formula & symmetry & functional & result \\
\hline
(01$\bar{1}$2)-oriented Pt$_{3}$InB surface & R$\bar{3}$m, no. 166 & ML-RPBE & RPBE adsorption energy of H -0.33 eV \\
monolayer GeS on 1T-TaSe2 & - & ML-r2SCAN+rVV10 & unrelaxed work of separation W$_{sep}$ 0.32 J/m2 \\